Neural-network predictions for possibly hypothetical materials (not calculations)

melt-quenched amorphous 53.7ZnO-26.3SiO2-14.7WO3-5.3Al2O3 (mol%) | ML-r2SCAN+rVV10 (remark: a learned potential made the glass) | Young's modulus: 73 GPa
melt-quenched amorphous Ge33Sb8Se59 | ML-r2SCAN+rVV10 (remark: a learned potential made the glass) | Young's modulus: 21 GPa
melt-quenched amorphous 53.8SnO2-15.4Ga2O3-12.8Bi2O3-17.9BaO (mol%) | ML-r2SCAN+rVV10 (remark: a learned potential made the glass) | Young's modulus: 81 GPa
melt-quenched amorphous 55.2HfO2-22.7Al2O3-22.1SiO2 (mol%) | ML-r2SCAN+rVV10 (remark: a learned potential made the glass) | Young's modulus: 133 GPa
melt-quenched amorphous 64.9SiO2-20.9La2O3-14.2P2O5 (mol%) | ML-r2SCAN+rVV10 (remark: a learned potential made the glass) | Young's modulus: 63 GPa
amorphous C17H45Si26N12 at 2.450 g/cm³ | ML-r2SCAN+rVV10 (remark: a learned potential made the glass) | Young's modulus: 159 GPa
melt-quenched amorphous 39.1Nb2O5-34.8Al2O3-26.1HfO2 (mol%) | ML-r2SCAN+rVV10 (remark: a learned potential made the glass) | Young's modulus: 109 GPa
melt-quenched amorphous Si0.87W0.13O1.297N0.556 | ML-r2SCAN+rVV10 (remark: a learned potential made the glass) | Young's modulus: 108 GPa
melt-quenched amorphous In9Sb9Te82 | ML-r2SCAN+rVV10 (remark: a learned potential made the glass) | Young's modulus: 21 GPa
amorphous Fe79Ta10Ti11 | ML-r²SCAN (remark: a learned potential made the glass; the modulus is about 15% above a fully relaxed glass's) | Young's modulus: 138 GPa
amorphous Ge22Sb3Te64Se11 | ML-r2SCAN+rVV10 (remark: a learned potential made the glass) | Young's modulus: 19 GPa
amorphous Mg85Al15 oxynitride with 22% N | ML-r2SCAN+rVV10 (remark: a learned potential made the glass) | Young's modulus: 127 GPa
amorphous W35Ni26Na26Ta13 | ML-r²SCAN (remark: a learned potential made the glass; the modulus is about 15% above a fully relaxed glass's) | Young's modulus: 60 GPa
melt-quenched amorphous 61.3Ta2O5·38.7WO3 | ML-r2SCAN+rVV10 (remark: a learned potential made the glass) | Young's modulus: 71 GPa
melt-quenched amorphous 53.6HfO2-11.7Nb2O5-22.3ZrO2-12.3TiO2 (mol%) | ML-r2SCAN+rVV10 (remark: a learned potential made the glass) | Young's modulus: 128 GPa
a-Co50Ta26P24 | ML-r²SCAN (remark: a learned potential made the glass; the modulus is about 15% above a fully relaxed glass's) | Young's modulus: 192 GPa